| Crystal | Space group | Method | Interband part of Im ε(ω) at a photon energy of 1.25 eV |
|---|---|---|---|
| GaSbSeSn | R3m | ML-r²SCAN+rVV10 | 3.12 |
| Ni5Si3Sr | Cmcm | ML-r2SCAN | 29.7 |
| Ag2Ge3Sr | Cmcm | ML-r2SCAN | 22.0 |
| Cu2PdPtRh2Ti2 | P-4m2 | ML-r2SCAN | 37.9 |
| Ge6YZr | P-6m2 | ML-r2SCAN | 46.0 |
| Bi6Mn5Pt4Zr30 | P3_112 | ML-r2SCAN | 35.1 |
| Ir2MnPd3 | P4/mmm | ML-r2SCAN | 49.0 |
| Pt3SiTh | I4mm | ML-r2SCAN | 28.8 |
| AuIn2Pd5 | Pbam | ML-r2SCAN | 40.9 |
| Mn2Pd | Cmcm | ML-r2SCAN | 28.2 |
| GeIn3La3Mg2 | P-62m | ML-r2SCAN | 34.3 |
| Co3La4Mg2Si2Y2 | Amm2 | ML-r2SCAN | 29.8 |
| InNiSc2 | Pnma | ML-r2SCAN | 26.1 |
| Al5CuFe3Sc4 | P3m1 | ML-r2SCAN | 31.6 |
| GaNi9Ti2 | P4/mmm | ML-r2SCAN | 58.0 |
| AgGa5 | Cmmm | ML-r2SCAN | 56.1 |
| Ba2Bi4Co | Fmmm | ML-r²SCAN+rVV10 | 21.4 |
| LaSe2Al2C | P4/mmm | ML-r2SCAN | 4.71 |
| Cr13Si5Ta7 | Pmm2 | ML-r2SCAN | 39.9 |
| CdSn8Sr2 | P-3m1 | ML-r2SCAN | 42.3 |
| Al6Ru5Zn | Immm | ML-r2SCAN | 24.1 |
| NiPt6Rh | P4/mmm | ML-r2SCAN | 44.5 |
| Al7Sr2Zn | P-4m2 | ML-r2SCAN | 21.8 |
| MnSe4 | P4/mcc | ML-r2SCAN | 9.9 |